1. Ta2MgSr3O9 (P2_1/c), temperature: 300: ML-DFT-r2SCAN isotopically pure average lattice thermal conductivity at 300 K (r2SCAN, BTE) 2.90 W m⁻¹ K⁻¹
2. AlAsSb (Sb fraction 0.625)/AlSb, coherently strained to (001)-oriented GaSb: ML-HSE06 with spin–orbit coupling (remark: this method failed a lab check) conduction-band offset (AlSb minus AlAs0.375Sb0.625) 0.27 eV
3. interface between Pb (111) and InTaO4 (010): ML-r2SCAN+rVV10 with HSE06 band edges Schottky barrier Φn 1.93 eV
4. tetragonal Cs2HgO2 (110) on top of cubic GaAs (110): ML-r2SCAN+rVV10 with HSE06 band edges valence-band offset (Cs2HgO2 minus GaAs) -1.58 eV
5. ZnAg2GeS4 (I-42m), (101) facet, from the bulk band edges: ML-DFT-HSE06 E_vac − E_VBM 6.25 eV
6. SnIn4Li4 (I4/mmm): ML-r2SCAN+rVV10 bulk elastic modulus 38.0 GPa
7. Cu2SiO4 (Fddd), silicon–copper anti-site defect pair, charge: 0: ML-r2SCAN+U site-exchange energy for two neighboring atoms 3.95 eV
8. P63/mmc InSe(0001) on P21/m PbTi3O7(001): ML-r2SCAN+rVV10 with HSE06 band edges valence-band offset (InSe minus PbTi3O7) 1.06 eV
9. Si (001)–TaSn2 interface, with segregated C: ML-r2SCAN with HSE06 band edges (remark: this method failed a lab check) Schottky barrier Φn 0.56 eV
10. Pmn21 Cu2ZnSiS4(010) on I-42d CuBS2(110): ML-r2SCAN+rVV10 with HSE06 band edges valence-band offset (Cu2ZnSiS4 minus CuBS2) 0.27 eV
11. tetragonal CoGa3 (111) grown on cubic HfPdSn (110): ML-r2SCAN+rVV10 (remark: this method failed a lab check) interface separation energy 2.80 J/m^2
12. SnMg (P4_2/n), neutral Sn vacancy defect, under tin-rich conditions: ML-DFT-r2SCAN E_form 0.81 eV
13. Sn15H13BrTl5 (P-1): ML-r2SCAN+rVV10 E_form 0.02 eV/atom
14. Pnnm FeAs2(101) on Fd-3m ZnAl2O4(110): ML-r2SCAN+rVV10 (remark: this method failed a lab check) interface separation energy 1.20 J/m^2
15. Pt5Al4Mn3Y (I4mm), (110) facet: ML-DFT-r2SCAN work function 4.20 eV
16. interface between Pd (001) and Li2O (110): ML-r2SCAN+rVV10 (remark: this method failed a lab check) work of interfacial separation per unit area 1.34 J/m^2
17. Hf3Na2K4O9 (P1): ML-DFT-r2SCAN me* 0.55 m_0
18. NbTaSiTe8 (P-3): ML-r2SCAN+rVV10 (remark: without LO-TO splitting) highest phonon wavenumber at q = 0 (without LO–TO splitting) 389 cm^-1
19. Al with Mo in solid solution (450 K): ML-DFT-r2SCAN free energy of solute segregation to grain boundaries -0.36 eV
20. ordered K0.5Na0.5Si (Cm), (20-1) facet: ML-DFT-r2SCAN surface energy 0.27 J/m^2
21. CsH16C10NCl2 (Pca21): ML-DFT-HSE06 predicted bandgap 5.34 eV
22. Ti with Pt in solid solution (600 K): ML-DFT-r2SCAN free energy of solute segregation to grain boundaries -0.42 eV
23. Ba0.5Sr0.5Hf0.5Ti0.5O3/YSc0.75In0.25O3, coherently strained to (001)-oriented SrTiO3: an ML model of a dielectric-dependent hybrid with spin–orbit coupling (remark: this method failed a lab check) conduction-band offset (YSc0.75In0.25O3 minus Ba0.5Sr0.5Hf0.5Ti0.5O3) 2.44 eV
24. Zr3B2As3Os3Rh6 (Cmmm): ML-DFT-r2SCAN E_form -0.64 eV/atom
25. Ni3MgO4 (P2/c): ML-r2SCAN+U E_form -1.69 eV/atom
26. ScPd2LiTe2 (I-42d), temperature: 300: ML-DFT-r2SCAN isotopically pure average lattice thermal conductivity at 300 K (r2SCAN, BTE) 3.3 W m⁻¹ K⁻¹
27. Sr3SiO (Pnma): ML-DFT-r2SCAN (remark: without LO-TO splitting) highest phonon wavenumber at q = 0 (without LO–TO splitting) 367 cm^-1
28. Bi2O(SeO4)2 (P-1): ML-DFT-HSE06 predicted bandgap 4.58 eV
29. Pnma PtSi(101) on P63mc CdS(11-20): ML-r2SCAN+rVV10 with HSE06 band edges (remark: this method failed a lab check) Schottky barrier Φn 0.41 eV
30. Ba3TeO6 (P21/c): ML-DFT-r2SCAN (remark: without LO-TO splitting) highest phonon wavenumber at q = 0 (without LO–TO splitting) 690 cm^-1
31. MnAl2Si3IrOs (P-1): ML-DFT-r2SCAN mh* 0.66 m_0
32. Zn4AuNi3 (P4/mmm), (201) facet: ML-RPBE RPBE ΔE_ads(*H) -0.31 eV